Formula	Symmetry	Method	Poisson's ratio (μ)
Zn3Pd2Al7	R-3m	ML-r2SCAN meta-GGA	0.32
Y2CaRh	Imm2	ML-r2SCAN meta-GGA	0.27
MgMn3Si2	P4/mmm	ML-r2SCAN meta-GGA	0.22
ordered Hg0.5Zn0.5S	Pmc21	ML-r2SCAN meta-GGA	0.35
LuZrSi	P4/nmm	ML-r2SCAN meta-GGA	0.27
Mg2Al4Ni5Ir3	P-421m	ML-r2SCAN meta-GGA	0.31
MoPdGa5	P4/mmm	ML-r2SCAN meta-GGA	0.33
PdRuP4	Cmce	ML-r2SCAN meta-GGA	0.26